Rough figures, taken from calculations and perturbed at random

{"formula": "monoclinic HfO2", "sg": "P21/c", "case": "Ca at a Hf site paired with substitutional F on the O sublattice", "xc": "approximate HSE06", "remark": "at or just beyond a band edge in HSE06", "ε(-1/-2) measured down from the conduction band edge [eV]": 0.56}
{"formula": "3C-SiC", "case": "C on Si's site next to O on C's site", "xc": "approximate HSE06", "charge transition level (+2/+1) below the conduction band minimum [eV]": 1}